Surrogate-model predictions for real and hypothetical materials

With ML-r2SCAN, we obtain for Ca3In2Si7 (R-3m) an interband ε2 (1.5 eV) of 25.1.
Calculations on the Hg0.5625Zn0.4375S0.6875Te0.3125/In0.3125Ga0.6875As0.25Sb0.75 heterojunction (substrate: Ge(110)) with ML-HSE06 with spin–orbit coupling yield a predicted first layer's gap of 0.81 eV.
With ML-r2SCAN, we obtain for rhombohedral La4ZnPd2 (R-3m, No. 166) a resistivity times mean free path along worst axis of 22.8 ×10⁻¹⁶ Ω m².
Calculations on monoclinic Mg2TaV3O12 (C2/c, No. 15) with ML-r2SCAN shifted to the HSE06 gap yield a Abbe number of 21.2.
With ML-r2SCAN+rVV10 with HSE06 band edges, we obtain for F-43m GaN(110) on Pbca PdSe2(001) a conduction offset (film less substrate) of 1.16 eV.
Calculations on In0.125Ga0.875As0.5P0.5/In0.125Ga0.875As on GaAs(001) with ML-HSE06 with spin–orbit coupling yield a predicted first layer's gap of 1.63 eV.
With ML-r2SCAN, we obtain for monoclinic Sr6La4In5Au5 (P2_1/m, No. 11) a rms Fermi velocity of 2.24 ×10⁵ m/s.
With ML-r2SCAN, we obtain for Ca2AuO2Cl (I-4) a hole density of states mass of 22.3 m_e.
With ML-r2SCAN+rVV10, we obtain for C2H6O6Ba (P212121) a distance to the next valence band of 0.000 eV.
With ML-r2SCAN+rVV10, we obtain for Pm-3n Nb3Te(100) on Fm-3m LiF(100) an interface dipole of 1.44 eV.
With ML-r2SCAN with spin–orbit coupling, we obtain for triclinic SbI5Cl6 (P-1, No. 2) a valence spin splitting of 0.00 meV.
Calculations on GeTe6Pd11Rh2 (Immm) with ML-r2SCAN yield a widest phonon gap of 3 cm-1.
With ML-r2SCAN+rVV10, we obtain for monoclinic Cs(AsH3)OH (P2_1/c, No. 14) a predicted gap slope with log volume of -2.52 eV.
Calculations on cubic ScCoAuSn (F-43m, No. 216) with ML-r2SCAN yield a cohesive energy with spin-orbit coupling of 4.26 eV/atom.
With ML-r2SCAN shifted to the HSE06 gap with spin–orbit coupling, we obtain for triclinic Bi4SeSBr4F4 (P-1, No. 2) a direct absorption at 589 nm of 1.1 per μm.
Calculations on hexagonal LaBi15W2O30 (P6_3/mmc, No. 194) with ML-GW (G₀W₀@r2SCAN) yield a predicted least direct gap of 3.60 eV.
With ML-r2SCAN, we obtain for monoclinic Y4OsSe2S (P2/m, No. 10) a permittivity at 633 nm (ε2) of 5.6.
With ML-r2SCAN, we obtain for orthorhombic NbNiSi2 (Cmcm, No. 63) a rms Fermi velocity of 3.88 ×10⁵ m/s.
Calculations on monoclinic Y4IrInSn4 (C2/m, No. 12) with ML-r2SCAN yield a resistivity times mean free path along best axis of 33.9 ×10⁻¹⁶ Ω m².
Calculations on orthorhombic PdVF3 (Imma, No. 74) with ML-r2SCAN+U yield a magnetisation of 0.073 T.
With ML-r2SCAN with spin–orbit coupling, we obtain for monoclinic BaZr2ZnBr4Cl8 (C2/m, No. 12) a valence spin splitting of 0.00 meV.
Calculations on monoclinic Bi4ZnO9 (P2/c, No. 13) with ML-r2SCAN, of the electrons alone, at long wavelengths yield a refractive index of 2.45.
With ML-r2SCAN, we obtain for VPt12Zn3 (P4/mmm) an elastic constant (C13) of 196 GPa.
With ML-r2SCAN, we obtain for tetragonal BaCo4Sn6 (I-42m, No. 121) an interband ε2 (2 eV) of 28.6.